Output of a DFT surrogate (not first-principles results)

| Formula | Symmetry | System | Method | Remark | Result |
|---|---|---|---|---|---|
| Ho6LiSb2 | I4/mmm | - | ML-r2SCAN+rVV10 | - | highest plasma frequency 2.87 eV |
| Ba3In2Ga2 | C2/m | - | ML-r²SCAN | - | least unscreened plasma energy over polarisations 1.17 eV |
| ZnNiSiO4 | P4122 | T = 300 K | ML-r2SCAN+U | - | median free path (heat carriers) 169 nm |
| Ba2Sr2Ga6NiAu | P-6m2 | - | ML-r²SCAN | - | colour CIELAB (L*) 75.0 |
| BeMnTi2O6 | R3 | - | ML-r2SCAN+U | - | predicted least direct gap slope with log volume 3.91 eV |
| Mo14Cd3C13 | P-6m2 | - | ML-r²SCAN | probably metallic, and in good metals electrons carry most of the heat | minimum lattice thermal conductivity 1.67 W/(m K) |
| Sr4Hf6Cu3Hg3O22 | P-1 | - | ML-r2SCAN shifted to the HSE06 gap | - | predicted onset above band gap 0.182 eV |
| Ti4Co2In5 | P2/m | - | ML-r²SCAN | - | magnon bandwidth 359 meV |
| Mg8SbN3Br4 | R-3m | - | ML-r2SCAN + SOC | - | conduction spin splitting coefficient α 0.0000 eV Å |
| Ba9Mg10Bi2Sb16Pd6 | P1 | - | ML-r2SCAN+rVV10 | - | highest plasma frequency 2.33 eV |
| C20H18NdO | P21 | - | ML-r2SCAN+rVV10 | - | electron density of states mass 6.6 m_e |
| Zr5Ta3Re2Si6 | P-3m1 | - | ML-r²SCAN | - | lowest plasmon 19.8 eV |